# Surrogate-model predictions for possibly hypothetical materials (not simulated directly)

ML-r²SCAN with HSE06 band edges predicts that F on O's site in Y2NiSiO6 [P21] (in the growth that favours it most) (remark: further charges may be stable) has a ΔHf (EF = E_VBM + Eg/2) of 0.71 eV. ML-r²SCAN+rVV10 with HSE06 band edges gives In on the Zn site in AgZnInTe3 [Cm] (under the most favorable growth conditions for the defect) (remark: further charges may be stable) a ΔHf (EF = E_VBM + Eg/2) of 0.31 eV. an ML model of the study of a defect (r²SCAN+rVV10, against HSE06's band edges) predicts that a N atom occupying a Se lattice site in As2Se5 [P-1] (remark: further charges may be stable) has an E_form (mid-gap Fermi level, growth conditions favoring the defect) of 2.69 eV. ML-r²SCAN+rVV10 with HSE06 band edges gives Cl on O's site in Bi6TeO12 [R-3] (in the growth that favours it most) (remark: further charges may be stable) a ΔHf (EF = E_VBM + Eg/2) of 2.05 eV. ML-r²SCAN+rVV10 with HSE06 band edges predicts that interstitial H in ScSb3Te6 [R-3m] (in the growth that favours it most) (remark: further charges may be stable) has a ΔHf (EF = E_VBM + Eg/2) of 1.69 eV. ML-r²SCAN with HSE06 band edges gives O on the Zr site in ZrN2O5 [P-1] (under the most favorable growth conditions for the defect) (remark: further charges may be stable) a ΔHf (EF = E_VBM + Eg/2) of 4.06 eV. ML-r²SCAN+rVV10 with HSE06 band edges predicts that a N atom occupying a S lattice site in Mn3Te2S [Cc] (under the most favorable growth conditions for the defect) (remark: further charges may be stable) has a ΔHf (EF = E_VBM + Eg/2) of 1.33 eV. an ML model of the study of a defect (r²SCAN, against HSE06's band edges) predicts that an In atom occupying a Ge lattice site in Ag2CdGeS4 [Pna2_1] (remark: further charges may be stable) has an E_form (mid-gap Fermi level, growth conditions favoring the defect) of 0.52 eV. ML-r²SCAN with HSE06 band edges gives a N atom occupying an O lattice site in Ba3(BO3)As [P6_3/mmc] (under the most favorable growth conditions for the defect) (remark: further charges may be stable) a ΔHf (EF = E_VBM + Eg/2) of 0.79 eV. ML-r²SCAN with HSE06 band edges predicts that a missing P atom in GdPS4 [I4_1/acd] (under the most favorable growth conditions for the defect) (remark: further charges may be stable) has a ΔHf (EF = E_VBM + Eg/2) of 1.88 eV. an ML model of the study of a defect (r²SCAN+rVV10, against HSE06's band edges) predicts that a Fe atom occupying a Co lattice site in BiCoC3O3 [I4_1/amd] (remark: further charges may be stable) has an E_form (mid-gap Fermi level, growth conditions favoring the defect) of 1.31 eV. ML-r²SCAN with HSE06 band edges gives Nb on the Cd site in CdNb2O6 [I-4] (under the most favorable growth conditions for the defect) (remark: further charges may be stable) a ΔHf (EF = E_VBM + Eg/2) of -2.32 eV.